{"formula": "amorphous B₀.₇₁Si₀.₁₅Te₀.₁₄O₁.₆₅", "xc": "ML-r²SCAN+rVV10", "remark": "a learned potential made the glass", "mean number of nearest neighbours around a cation": 3.4}